Learned estimates of DFT results for possibly hypothetical materials:

- Yb2Ti2O7 [Fd-3m], (110) surface: ML-r2SCAN meta-GGA filled surface states above valence top 0.21 eV
- Ba₂F₂Mn₂OS₂(112) surface [I4/mmm]: ML-r2SCAN meta-GGA filled surface states above valence top 0.16 eV
- CuF₆Mn₂(100) surface [Cmce]: ML-r2SCAN meta-GGA filled surface states above valence top 0.17 eV
- BaCa₅GeO₂₃P₂V₄(001) surface [C2/m]: ML-r2SCAN meta-GGA filled surface states above valence top 0.31 eV